Estimated by a model fitted to DFT

HfO2 (Pca21), Sc on Hf's site next to W on Hf's site
functional: ML-predicted HSE06
remark: shallow levels aren't counted
charge-state transition level (2−/−) referenced to the VBM: 4.97 eV